Surrogate-model predictions for materials that may not exist (not simulated directly):

RbAcS2 in P63/mmc was studied in ML-r2SCANh, where its electronic permittivity equals 4.0.
Within ML-HSE, Rb2Li2CoO4 in P-1 is found to have an electronic permittivity of 3.2.
Within ML-HSE, Ca4Ac3AtRhN6O4 in P21/c is found to have an electronic permittivity of 6.3.
Within ML-r²SCAN, HfThSi2O8 in P21/c is found to have an electronic permittivity of 3.6.
Within ML-r2SCAN+U and HSE06, Ba3Sr2NiSe6O18 in P63 is found to have an electronic permittivity of 3.1.
Within ML-HSE, RbCaAsO4 in Cmcm is found to have an electronic permittivity of 2.7.
Al2Po2S in Imm2 was studied in ML-HSE, where its electronic permittivity equals 7.3.
SiSeSO6 in P21 was studied in ML-r²SCAN, where its electronic permittivity equals 2.8.
Within ML-HSE, V3As4PdO16F4 in C2/c is found to have an electronic permittivity of 3.7.
Within ML-r²SCAN, RbK2Ho(AsO4)2 in P-3m1 is found to have an electronic permittivity of 2.8.
Within ML-r2SCAN and HSE06, Bi2SCl4 in I4/mcm is found to have an electronic permittivity of 5.2.
Within ML-HSE, Cs2TeS2 in Cmc21 is found to have an electronic permittivity of 4.6.